crystal & space group & case & theory & result \\
\hline
CsDyGeI6 & P312 & - & ML-r2SCAN+rVV10 & effective mass of a hole (m*h) 9.2 m_0 \\
Y3MgSc2InS10 & R3 & - & ML-r2SCAN & effective mass of a hole (m*h) 1.33 m_0 \\
CdAl2SnAs4 & I-42m & - & ML-HSE06 + spin-orbit coupling & effective mass of a hole (m*h) 0.43 m_0 \\
AgUBr6 & P-31m & - & ML-r2SCAN+rVV10 & effective mass of a hole (m*h) 2.74 m_0 \\
ordered Sn0.5Ge0.5O & Pmn2_1 & - & ML-r2SCAN, averaged at 300 K, over all directions & average effective mass of holes 0.68 m_0 \\
ZrMoO4 & C2/m & - & ML-r2SCAN+U & effective mass of a hole (m*h) 2.88 m_0 \\
Ga2SiSe & I-42d & - & ML-r2SCAN+rVV10 & effective mass of a hole (m*h) 0.50 m_0 \\
TlMnNp6I14 & P-1 & - & ML-r2SCAN+rVV10 & effective mass of a hole (m*h) 11.3 m_0 \\
C6F8N2OSe & P2_1/c & - & ML-r2SCAN+rVV10 & effective mass of a hole (m*h) 8.7 m_0 \\
KAgSrCl4 & P1 & - & ML-r2SCAN+rVV10 & effective mass of a hole (m*h) 2.71 m_0 \\
ScGaTe2Se & Cm & - & ML-r2SCAN+rVV10 & effective mass of a hole (m*h) 0.45 m_0 \\
SrYAl3O7 & P2_1 & - & ML-r2SCAN & effective mass of a hole (m*h) 6.7 m_0 \\
C26H36Cl2As4O6 & P-1 & - & ML-r2SCAN+rVV10 & effective mass of a hole (m*h) 9.4 m_0 \\
TiTaO4 & I4_1md & - & ML-r2SCAN+U & effective mass of a hole (m*h) 7.3 m_0 \\
AgGe(NH3)I3 & Cc & carriers: holes & ML-HSE06 with spin-orbit coupling where it matters, averaged at 300 K, over all directions & average hole effective mass (HSE06) 0.59 m_0 \\
C10H16N6O4S & P-1 & - & ML-r2SCAN+rVV10 & effective mass of a hole (m*h) 12.0 m_0 \\